ML-r²SCAN+U gives Sr24Ca7PdO32 (R3m) a ratio of bulk to shear moduli (K/G) of 1.66.
ML-r²SCAN+rVV10 predicts that R3m Ga3PO7 (11-20)/I-4 Cu2ZnGeTe4 (001) has a shortest interfacial contact distance of 1.88 Å.
ML-r2SCAN gives Ca2RhIrO6 (P4/nmm) an absorptive part of the interband relative permittivity at 3 eV of 5.08.
ML-r2SCAN predicts that Ba5Pd4Au (P4/mmm) has a resistivity × MFP along the best axis of 30.7 ×10⁻¹⁶ Ω m².
ML-r2SCAN gives NbPd7 (I4/mmm) a mean imaginary dielectric constant ε₂ due to interband transitions at wavelengths of 800 to 2500 nm of 58.6.
ML-r2SCAN gives Y27NiB53 (P-6m2) a spin polarization of the current of 3 %.
ML-r2SCAN gives CuRhSiSe4 (Imma) a vibrational Helmholtz energy A_vib at 1000 K of -356 meV/atom.
ML-r²SCAN+rVV10 predicts that a-InZrTe (atomic ratio In:Zr:Te = 20:4:76) (remark: a learned potential made the glass) has a mean coordination number of 3.0.